Estimates, from a fitted model

For each compound: ML-estimated average volume per atom [Å³]; ML-estimated thermal conductivity [W/(m K)]; ML-estimated Debye temperature [kelvin]; ML-estimated incompressibility [gigapascals]
La0.2Nd0.8Te3, 31.0, 20.8, 178, 45.3
Br1 Lu1 Te1, 33.0, 2.00, 156, 24.7
As2 Co4 Er1 (No. 136), 13.91, 5.1, 349, 142
B1 Ba1 N1 S1 (No. 14), 19.94, 2.52, 251, 48.8
As1 Pd1 Te1, 20.8, 16.0, 235, 92
Cd2Ni2OF6, 12.03, 2.36, 352, 107
Cl7 Hg2 Pr1, 27.2, 0.398, 149, 25.1
Tl4GeTe3, 31.1, 0.472, 122, 27.1
TeH$_9$C$_3$S$_2$F$_5$ (No. 14), 12.00, 1.36, 207, 10.4
Ce$_2$Te$_4$H$_2$O$_{10.9}$S$_{0.1}$ (No. 2), 14.87, 1.39, 275, 48.0
Cl1 H6 N1 O3 P6 Se1, 15.09, 1.34, 263, 16.5
Cl9 Cs3 Ga2, 31.8, 0.64, 135, 10.8
SrAg2H2Cl4O (Pbam), 18.78, 0.467, 184, 30.6
Te3W2 (I-43d), 24.9, 3.51, 141, 41.1
Ba2 Ca1 F6, 17.02, 2.76, 329, 62
Ba2Ca3O15Ta4, 13.57, 1.60, 398, 119